{"compound": "Pd4 Sn4 Y3", "space_group": "Immm", "method": "ML-r2SCAN", "ρλ [×10⁻¹⁶ Ω m²]": 20.4}
{"compound": "Ge8 H9 N1 O2 S1", "space_group": "P2_1", "method": "ML-r2SCAN+rVV10", "ΘD [K]": 229}
{"compound": "Ba1 Ni2 Zn3", "space_group": "Cmcm", "method": "ML-r2SCAN", "reflectance (λ = 450 nm) [%]": 48.6}
{"compound": "Li2MgZnBi2", "space_group": "P-4m2", "method": "ML-r2SCAN+rVV10", "hole effective mass in the ab plane [m₀]": 0.277}